Task: estimate the ML-r²SCAN+U result for a neutral O vacancy in CaCr13O18 (space group P1) (O-rich).
Answer: E$_{form}$ 4.71 eV

Task: estimate the ML-DFT-r2SCAN result for Sm$_{2}$SiO$_{4}$Se (space group R-3c, no. 167).
Answer: optical dielectric constant 4.82

Q: What does ML-DFT-r2SCAN give for crystalline Sc3NiC4 on amorphous HfO2 (remark: a learned potential made the glass)?
A: The unrelaxed work of adhesion is 3.31 J/m^2.

Task: estimate the ML-r²SCAN with HSE06 band edges result for substitutional nickel on the copper site in YCuTeS (space group P2$_{1}$/c, no. 14) (at the chemical potential limit most favorable to the defect) (remark: further charges may be stable).
Answer: formation energy (E$_{F}$ = E$_{g}$/2) 0.63 eV